A fitted model's guesses for known or invented materials (not first-principles results):

ML-RPBE run on ZrSi₂ (zirconium disilicide) (space group Cmmm), (131) face finished: RPBE adsorption energy of H = -0.37 eV
ML-DFT-r2SCAN run on CoNi₄Cu₁₁ (space group P4/mmm) finished: ΔEf = 0.04 eV per atom
ML-r2SCAN+rVV10 run on Cu2FeTi3S8 (space group R-3m), (10-11) surface finished: surface energy σ = 0.81 J m-2
ML-r2SCAN+rVV10 run on Ce₂PbAt₂ (space group P3̄m1), (011̄2) face finished: surface energy σ = 0.42 J m-2
ML-r2SCAN+rVV10 run on KSi3As2P (space group Pbam), (041) surface finished: surface energy σ = 0.48 J m-2
ML-r2SCAN with hybrid band edges run on amorphous Sr₀.₂Mg₀.₈O deposited on 4H-SiC (remark: a learned potential made the glass; this method failed a lab check) finished: electron tunneling barrier = -0.22 eV
ML-DFT-r2SCAN run on ScHfAl₄ (space group F4̄3m), (110) face finished: surface energy σ = 1.64 J m-2
ML-r2SCAN+rVV10 run on HgZnCl₄ (space group P4̄2m), (001) face finished: surface energy σ = 0.13 J m-2